compound, symmetry, case, theory, remark, result
(100)-oriented Sc8GeSbTe3 surface, C2/m, -, ML-r2SCAN, -, work function 3.42 eV
La5Zr7, P21212, -, ML-r2SCAN, -, estimated band gap 0.00 eV
BaCu2ThS4, C2/m, V_Th, ML-r2SCAN with HSE06 band edges, further charges may be stable, transition level above valence band (+1/0) 0.30 eV
Ga2Sn2O7, C2/c, -, ML-r2SCAN+U, -, shear modulus 45.7 GPa
PmScTiO5, P4/nmm, -, ML-r2SCAN, -, formation energy -3.58 eV/atom
Ni2In3 contact on AlGaN2 (000-1), -, -, ML-r2SCAN, -, interface energy 2.08 J/m²
LaTa3O9, C2/m, 300 K, ML-r2SCAN, -, isotopically pure lattice thermal conductivity 4.5 W/(m K)
hexagonal Zr5Ge3 (0001) on a hexagonal ZnO (0001)A substrate, -, -, ML-r2SCAN+rVV10, this method failed a lab check, work of separation 3.65 J/m²
film of Ru (0001) on YOF (0001) (rhombohedral oxyfluoride structure), -, -, ML-r2SCAN+rVV10, this method failed a lab check, work of separation 0.60 J/m²
AcGa2Cu2Ir2, P-3, (10-10) surface, ML-RPBE, -, adsorption energy of H by RPBE -0.43 eV
YRh(BO3)2, P2/c, "(010) surface, from the bulk band edges", ML-r2SCAN, -, ionization energy 6.16 eV
(102)-oriented ScCo2Ga2 surface, I4/mmm, -, ML-r2SCAN, -, work function 4.11 eV
Sr2Pd4CuFe3, P-4m2, -, ML-r2SCAN, -, plasma frequency 3.26 eV
amorphous B0.9Zn0.1O1.45 on GaN, -, -, ML-r2SCAN with hybrid band edges, a learned potential made the glass; this method failed a lab check, electron barrier 4.13 eV
amorphous SiO2–HfO2 dielectric stack incorporating a layer of P–Sc–O with cation fractions of 75% P and 25% Sc, -, -, ML-r2SCAN, a learned potential made the glass; this method failed a lab check; the HfO2 is largely crystalline, threshold shift -0.395 V
tetragonal Si3Ge (112) [diamond structure (110)]/orthorhombic FeP2 (001) heterojunction, -, -, ML-r2SCAN+rVV10 with HSE06 band edges, -, valence offset (film less substrate) 0.58 eV